Surrogate-model predictions

compound & theory & remark & work of separation [J/m²] \\
\hline
Pm-3m MgAu(100) on I41/amd YSi2(101) & estimated r2SCAN+rVV10 & - & 2.2 \\
film of trigonal TiTe2(0001) on hexagonal Zn(0001) & estimated r2SCAN+rVV10 & - & 0.59 \\
Fm-3m Ag(110) on Pnma PtSi(101) & estimated r2SCAN+rVV10 & - & 2.42 \\
film of α-BaCu2S2(101) on InSe(0001) (P-6m2) & estimated r2SCAN+rVV10 & - & 0.27 \\
film of tetragonal TiSb2(110) on orthorhombic FeAl3Si2(100) & estimated r2SCAN+rVV10 & - & 2.22 \\
film of cubic ScS(100) on TaN(10-10) (P-6m2) & estimated r2SCAN+rVV10 & - & 1.9 \\
film of hexagonal Ta3AlC2(0001) on bcc Na(110) & estimated r2SCAN+rVV10 & - & 1.8 \\
Pm-3m Ba3SnO(111) on P63/mmc Pr(0001) & estimated r2SCAN+rVV10 & - & 1.54 \\
film of bcc Li(111) on L12 Ni3Si(100) & estimated r2SCAN+rVV10 & - & 2.64 \\
film of orthorhombic Pd3Te2(021) on trigonal CaZn2P2(0001) & estimated r2SCAN+rVV10 & this method failed a lab check: work of separation & 1.21 \\
film of orthorhombic RuSb2(010) on orthorhombic Ag2SO4(001) & estimated r2SCAN+rVV10 & - & 1.1 \\
P4/nmm ZrSiS(001) on I41/amd ThCl4(101) & estimated r2SCAN+rVV10 & this method failed a lab check: work of separation & 0.25 \\
P63/mmc Hf2S(0001) on P63/mmc Tc(0001) & estimated r2SCAN+rVV10 & - & 4.86 \\
film of tetragonal Mo5Si3(101) on trigonal Ta2C(01-11) & estimated r2SCAN+rVV10 & - & 4.48 \\
film of cubic PtAl(100) on C15 YNi2(100) & estimated r2SCAN+rVV10 & - & 3.62 \\
Al3Sc(111) on a rock salt-type KBr(001) substrate & estimated r2SCAN+rVV10 & this method failed a lab check: a work of adhesion's change between two substrates & 0.35 \\
film of tetragonal BaSrTi2O6(100) [perovskite (110)] on cubic BP(110) & estimated r2SCAN+rVV10 & - & 1.73 \\
film of hexagonal Pt2Si3(0001) on rhombohedral TlBiTe2(0001) & estimated r2SCAN+rVV10 & this method failed a lab check: work of separation & 0.65 \\
film of fcc Cu(110) on cubic K2SnCl6(110) & estimated r2SCAN+rVV10 & this method failed a lab check: work of separation & 1.01 \\
film of TaN(10-10) (P-6m2) on tetragonal Mo3B2(100) & estimated r2SCAN+rVV10 & - & 2.79 \\
Pm-3m HfRu(111) on P-3m1 NiTe2(0001) & estimated r2SCAN+rVV10 & - & 2.62 \\
film of hexagonal NbSi2(10-10) on rhombohedral Y6WO12(01-12) & estimated r2SCAN+rVV10 & this method failed a lab check: work of separation & 2.13 \\
film of hexagonal Ta2AlC(0001) on hexagonal GaN(11-20) & estimated r2SCAN+rVV10 & this method failed a lab check: work of separation & 3.37 \\
film of hexagonal MoTe2(0001) on cubic K2PdCl6(111) & estimated r2SCAN+rVV10 & - & 0.32 \\
film of tetragonal Dy2O2Te(101) on TiO2(110) (P42/mnm) & estimated r2SCAN+rVV10 & - & 1.26 \\
film of cubic NiMnSb(111) on orthorhombic Y3Ge5(010) & estimated r2SCAN+rVV10 & - & 2.19 \\
Ir(111) on a lithium niobate-type LiTaO3(10−10) substrate & estimated r2SCAN+rVV10 & this method failed a lab check: a work of adhesion's change between two substrates & 1.4 \\
Fd-3m Si(111) on R-3m TlErS2(0001) & estimated r2SCAN+rVV10 & - & 0.67 \\
film of hexagonal Hf5Ge3(10-10) on tetragonal Co2B(101) & estimated r2SCAN+rVV10 & - & 4.63 \\
film of rhombohedral PdCoO2(01-12) on orthorhombic BiVO4(001) & estimated r2SCAN+rVV10 & this method failed a lab check: work of separation & 0.99 \\
Pnma PtSi(011) on P-3m1 AgScSe2(0001) & estimated r2SCAN+rVV10 & this method failed a lab check: work of separation & 1.34 \\
film of orthorhombic YCuS2(100) on hexagonal WS2(0001) & estimated r2SCAN+rVV10 & - & 0.24 \\